# Neural-network predictions for possibly hypothetical materials

When the single-layer MoS$_2$–a-Al$_2$Ca$_2$O$_5$ interface is calculated with ML-r²SCAN with hybrid band edges (remark: a learned potential made the glass; this method failed a lab check), the conduction band offset ΔE$_c$ (positive if lower in MoS$_2$) is 3.32 eV.
We ran ML-r²SCAN with hybrid band edges on the Ge–a-Ti$_{0.5}$Ho$_{0.5}$O$_{1.07}$N$_{0.46}$ interface (remark: a learned potential made the glass; this method failed a lab check; 4f levels left out) and found that its conduction band offset ΔE$_c$ (positive if lower in Ge) is 1.48 eV.
When the 4H-SiC–a-Al$_{0.8}$Ca$_{0.2}$O$_{1.4}$ interface is calculated with ML-r²SCAN with hybrid band edges (remark: a learned potential made the glass; this method failed a lab check), the conduction band offset ΔE$_c$ (positive if lower in 4H-SiC) is 0.87 eV.
We ran ML-r²SCAN with hybrid band edges on the single-layer MoS$_2$–a-Al$_{0.8}$Zr$_{0.2}$O$_{1.6}$ interface (remark: a learned potential made the glass; this method failed a lab check) and found that its conduction band offset ΔE$_c$ (positive if lower in MoS$_2$) is 2.30 eV.
We ran ML-r²SCAN with hybrid band edges on the single-layer MoS$_2$–a-TaYO$_4$ interface (remark: a learned potential made the glass; this method failed a lab check) and found that its conduction band offset ΔE$_c$ (positive if lower in MoS$_2$) is 2.24 eV.
When the InAs–a-ThTiO$_4$ interface is calculated with ML-r²SCAN with hybrid band edges (remark: a learned potential made the glass; this method failed a lab check), the conduction band offset ΔE$_c$ (positive if lower in InAs) is 2.69 eV.
When the 4H-SiC–a-B$_{0.8}$Si$_{0.2}$O$_{1.6}$ interface is calculated with ML-r²SCAN with hybrid band edges (remark: a learned potential made the glass; this method failed a lab check), the conduction band offset ΔE$_c$ (positive if lower in 4H-SiC) is 3.73 eV.
When the 4H-SiC–a-Hf$_{0.9}$Lu$_{0.1}$O$_{1.95}$ interface is calculated with ML-r²SCAN with hybrid band edges (remark: a learned potential made the glass; this method failed a lab check), the conduction band offset ΔE$_c$ (positive if lower in 4H-SiC) is 0.83 eV.
We ran ML-r²SCAN with hybrid band edges, after melting in r²SCAN on the SiGe–a-Nb$_2$O$_5$ interface (remark: this method failed a lab check) and found that its conduction band offset ΔE$_c$ (positive if lower in SiGe) is 0.41 eV.
We ran ML-r²SCAN with hybrid band edges on amorphous Ge2Sc2O7 on 4H-SiC (remark: a learned potential made the glass; this method failed a lab check) and found that its conduction band offset ΔE$_c$ (positive if lower in 4H-SiC) is 0.47 eV.
When the Si–a-Si$_{0.9}$Y$_{0.1}$O$_{1.95}$ interface is calculated with ML-r²SCAN with hybrid band edges (remark: a learned potential made the glass; this method failed a lab check), the conduction band offset ΔE$_c$ (positive if lower in Si) is 2.86 eV.
We ran ML-r²SCAN with hybrid band edges on the 4H-SiC–a-Ge$_{0.7}$Er$_{0.3}$O$_{1.85}$ interface (remark: a learned potential made the glass; this method failed a lab check; 4f levels left out) and found that its conduction band offset ΔE$_c$ (positive if lower in 4H-SiC) is 0.06 eV.
We ran ML-r²SCAN with hybrid band edges on the GaN–a-Ge$_{0.7}$B$_{0.3}$O$_{1.85}$ interface (remark: a learned potential made the glass; this method failed a lab check) and found that its conduction band offset ΔE$_c$ (positive if lower in GaN) is 1.67 eV.
We ran ML-r²SCAN with hybrid band edges, after melting in r²SCAN on the Ge–a-Si$_{0.8}$Sc$_{0.2}$O$_{1.9}$ interface (remark: this method failed a lab check) and found that its conduction band offset ΔE$_c$ (positive if lower in Ge) is 4.16 eV.
When the GaN–a-Ge$_{0.6}$Sc$_{0.4}$O$_{1.31}$N$_{0.33}$ interface is calculated with ML-r²SCAN with hybrid band edges (remark: a learned potential made the glass; this method failed a lab check), the conduction band offset ΔE$_c$ (positive if lower in GaN) is 1.24 eV.
We ran ML-r²SCAN with hybrid band edges on the GaN–a-Y$_{0.9}$Ba$_{0.1}$O$_{1.45}$ interface (remark: a learned potential made the glass; this method failed a lab check) and found that its conduction band offset ΔE$_c$ (positive if lower in GaN) is 1.42 eV.
We ran ML-r²SCAN with hybrid band edges on the 4H-SiC–a-Sc$_{0.6}$Pr$_{0.4}$O$_{1.5}$ interface (remark: a learned potential made the glass; this method failed a lab check; 4f levels left out) and found that its conduction band offset ΔE$_c$ (positive if lower in 4H-SiC) is 0.31 eV.
We ran ML-r²SCAN with hybrid band edges on the GaN–a-Nb$_{0.6}$P$_{0.4}$O$_{2.5}$ interface (remark: a learned potential made the glass; this method failed a lab check) and found that its conduction band offset ΔE$_c$ (positive if lower in GaN) is 1.25 eV.
We ran ML-r²SCAN with hybrid band edges on the GaN–a-In$_{0.9}$Ti$_{0.1}$O$_{1.55}$ interface (remark: a learned potential made the glass; this method failed a lab check) and found that its conduction band offset ΔE$_c$ (positive if lower in GaN) is -1.34 eV.
When the 4H-SiC–a-Hf$_{0.9}$Sc$_{0.1}$O$_{1.95}$ interface is calculated with ML-r²SCAN with hybrid band edges (remark: a learned potential made the glass; this method failed a lab check), the conduction band offset ΔE$_c$ (positive if lower in 4H-SiC) is 0.86 eV.
When amorphous Pr2O3 on GaN is calculated with ML-r²SCAN with hybrid band edges (remark: a learned potential made the glass; this method failed a lab check; 4f levels left out), the conduction band offset ΔE$_c$ (positive if lower in GaN) is 1.36 eV.
We ran ML-r²SCAN with hybrid band edges on amorphous Lu0.8Hf0.2O1.6 on 4H-SiC (remark: a learned potential made the glass; this method failed a lab check) and found that its conduction band offset ΔE$_c$ (positive if lower in 4H-SiC) is 0.19 eV.
We ran ML-r²SCAN with hybrid band edges on amorphous Zr0.9La0.1O1.95 on GaN (remark: a learned potential made the glass; this method failed a lab check) and found that its conduction band offset ΔE$_c$ (positive if lower in GaN) is 1.39 eV.
We ran ML-r²SCAN with hybrid band edges on the single-layer WS$_2$–a-Y$_{0.8}$Ti$_{0.2}$O$_{1.6}$ interface (remark: a learned potential made the glass; this method failed a lab check) and found that its conduction band offset ΔE$_c$ (positive if lower in WS$_2$) is 2.80 eV.
We ran ML-r²SCAN with hybrid band edges on the 4H-SiC–a-Sc$_{0.7}$Mg$_{0.3}$O$_{0.82}$N$_{0.35}$ interface (remark: a learned potential made the glass; this method failed a lab check) and found that its conduction band offset ΔE$_c$ (positive if lower in 4H-SiC) is 0.08 eV.
When the GaN–a-Nb$_2$Zr$_2$O$_9$ interface is calculated with ML-r²SCAN with hybrid band edges (remark: a learned potential made the glass; this method failed a lab check), the conduction band offset ΔE$_c$ (positive if lower in GaN) is 0.92 eV.
We ran ML-r²SCAN with hybrid band edges on the GaN–a-AlO$_{1.09}$N$_{0.27}$ interface (remark: a learned potential made the glass; this method failed a lab check) and found that its conduction band offset ΔE$_c$ (positive if lower in GaN) is 2.16 eV.
We ran ML-r²SCAN with hybrid band edges on the GaN–a-Al$_2$C$_2$O$_7$ interface (remark: a learned potential made the glass; this method failed a lab check) and found that its conduction band offset ΔE$_c$ (positive if lower in GaN) is 3.78 eV.
When the 4H-SiC–a-Be$_{0.9}$Ca$_{0.1}$O interface is calculated with ML-r²SCAN with hybrid band edges (remark: a learned potential made the glass; this method failed a lab check), the conduction band offset ΔE$_c$ (positive if lower in 4H-SiC) is 1.70 eV.
We ran ML-r²SCAN with hybrid band edges on the 4H-SiC–a-TiS$_{1.71}$N$_{0.19}$ interface (remark: a learned potential made the glass; this method failed a lab check) and found that its conduction band offset ΔE$_c$ (positive if lower in 4H-SiC) is -0.05 eV.
We ran ML-r²SCAN with hybrid band edges on amorphous Zn0.5Si0.5O1.09N0.27 on GaN (remark: a learned potential made the glass; this method failed a lab check) and found that its conduction band offset ΔE$_c$ (positive if lower in GaN) is 1.67 eV.
We ran ML-r²SCAN with hybrid band edges on the GaN–a-Ca$_{0.9}$La$_{0.1}$O$_{1.05}$ interface (remark: a learned potential made the glass; this method failed a lab check) and found that its conduction band offset ΔE$_c$ (positive if lower in GaN) is 1.07 eV.